ML-r2SCAN+rVV10 gives LiTiAuI<sub>4</sub>Br<sub>2</sub> [#81] a m*<sub>DOS</sub> (electrons) of 6.6 m_e.
ML-r2SCAN+rVV10 gives Tl2MgI3Br [Immm] a m*<sub>DOS</sub> (electrons) of 0.79 m_e.
ML-r²SCAN predicts that La<sub>2</sub>Re<sub>4</sub>CN<sub>2</sub>O<sub>16</sub> [#36] has a m*<sub>DOS</sub> (electrons) of 7.4 m_e.
ML-r²SCAN gives RaSr<sub>2</sub>Li<sub>3</sub>La<sub>5</sub>O<sub>12</sub> [#8] a m*<sub>DOS</sub> (electrons) of 1.55 m_e.
ML-r2SCAN+rVV10 gives C<sub>4</sub>H<sub>3</sub>KBr<sub>2</sub>O<sub>2</sub>S [#13] a m*<sub>DOS</sub> (electrons) of 5.2 m_e.
ML-r2SCAN+rVV10 predicts that C<sub>16</sub>H<sub>14</sub>N<sub>2</sub>MgO<sub>5</sub> [#2] has a m*<sub>DOS</sub> (electrons) of 7.8 m_e.
ML-r²SCAN predicts that Ba<sub>2</sub>SnP<sub>2</sub> (barium tin phosphide) [#14] has a m*<sub>DOS</sub> (electrons) of 1.23 m_e.
ML-r2SCAN+rVV10 gives CrSCl [#59] a m*<sub>DOS</sub> (electrons) of 2.68 m_e.
ML-r²SCAN predicts that RbAgC<sub>2</sub> (rubidium silver carbide) [#123] has a m*<sub>DOS</sub> (electrons) of 0.99 m_e.
ML-r2SCAN+rVV10 predicts that C<sub>12</sub>H<sub>4</sub>B<sub>2</sub>Br<sub>2</sub>Cl<sub>4</sub> [#15] has a m*<sub>DOS</sub> (electrons) of 4.2 m_e.
ML-r2SCAN+rVV10 gives Si8H5FeClO2S [P21/m] a m*<sub>DOS</sub> (electrons) of 3.4 m_e.
ML-r2SCAN+rVV10 gives Sr<sub>2</sub>AlO<sub>3</sub>I [#129] a m*<sub>DOS</sub> (electrons) of 0.75 m_e.
ML-r2SCAN+rVV10 predicts that C<sub>6</sub>H<sub>6</sub>CoBrCa<sub>2</sub> [#2] has a m*<sub>DOS</sub> (electrons) of 4.0 m_e.
ML-r2SCAN+rVV10 gives C<sub>10</sub>H<sub>11</sub>Cl<sub>2</sub>N<sub>3</sub>Pd [#2] a m*<sub>DOS</sub> (electrons) of 8.9 m_e.
ML-r²SCAN predicts that NiCN<sub>2</sub> [#166] has a m*<sub>DOS</sub> (electrons) of 4.1 m_e.
ML-r²SCAN gives Sn<sub>8</sub>IrW<sub>7</sub>O<sub>32</sub> (tin iridium tungsten oxide) [#1] a m*<sub>DOS</sub> (electrons) of 4.5 m_e.